# Surrogate-model predictions for real and hypothetical materials

With ML-r²SCAN with HSE06 band edges, we obtain for gallium nitride (0001) covered by C49-TiSi2 (remark: this method failed a lab check) an electron barrier of 0.52 eV.